We used a machine-learned model to estimate what the named method would give for every value below; these are not calculations or measurements. Some random noise has been added.

In this work, the binding energy (neutral pair relative to its separate neutral parts, positive if bound) for P substituting for N adjacent to the Te-on-N substitution in Si3N4 at the ML-HSE06 level is 1.01 eV.
As for Fe on the Ge sublattice adjacent to the Ni interstitial in germanium, the binding energy (drop in energy from two distant neutral defects to one neutral pair) with ML-HSE06 comes out at about 1.44 eV.
What does ML-HSE06 give for the pair binding energy (neutral charge states, negative if unbound) of S at an interstitial site adjacent to La on a host lattice site in germanium? about 2.22 eV.
We report the ML-r2SCAN bulk-to-interface transfer energy (dopant energy at the best interface site minus that in the semiconductor) for W on Si(001) with a single Zn atom replacing Si at the interface (remark: an idealized interface) as about -1.9 eV.
If ML-r2SCAN is used for the Mo_i defect at an interface site in the Er5Si3/Ge(111) stack (remark: an idealized interface), the resulting dopant segregation energy is -3.14 eV.
As for one Cu atom in an interstitial position added to a vacancy with one Se on neighbouring lattice sites in Ge (Fd-3m), the capture energy (drop in energy on adding one neutral interstitial to the neutral cluster) with ML-HSE06 comes out at about 2.9 eV.
Within the ML-HSE06 approximation, the neutral-pair binding energy for one Pt atom in an interstitial position trapped at a single B vacancy in bulk hexagonal BN takes the value 7.4 eV.
With exchange and correlation described by ML-HSE06, the defect-pair binding energy for Bi at a site normally held by Ga immediately neighbouring As occupying one O site in crystalline InGaZnO4, with Ga and Zn ordered in rows (remark: all defects neutral) is 1.2 eV.
